# Neural-network predictions for real and hypothetical materials (not simulated directly)

[ML-DFT (r2SCAN)] Sr4Sc6FeCoSi8 in P-4m2: mean interband ε″ (800–2500 nm) = 20
[ML-DFT (r2SCAN)] Zr6RuSi2 in P-62m: interband contribution to ε_2 at 1.5 eV = 26